Crystal; Symmetry; Method; Interband ε2 (2 eV)
hexagonal Sn₆AgSe₂; P6̄2m; ML-DFT (r2SCAN); 30.0
orthorhombic BaAl₅P₂; Immm; ML-DFT (r2SCAN); 18.4
tetragonal Ca₄La₂As₃O₂; I4/mmm; ML-r2SCAN+rVV10; 2.34
hexagonal TiNb₃B₈; P6/mmm; ML-DFT (r2SCAN); 15.9